ML estimates for known or invented materials (not first-principles results)

Within ML-r2SCAN, CdGeAs₂ in Pna2₁ is found to have a rigidity modulus of 30.7 GPa.
PbHfO3/PbZr0.25Sn0.75O3 on Y0.5Bi0.5ScO3(001) was studied in an ML model of a dielectric-dependent hybrid + spin-orbit coupling (remark: this method failed a lab check), where its conduction band offset of the second layer with respect to the first layer equals -0.16 eV.
the ML Bi₂Se₃/Td-MoTe₂ interface was studied in ML-r2SCAN+rVV10 with HSE06 band edges (remark: this method failed a lab check), where its n-type Schottky barrier equals -0.47 eV.
Within ML-RPBE, the (310) facet of ScAg in Pm-3m is found to have an E_ads(N) from RPBE of -2.28 eV.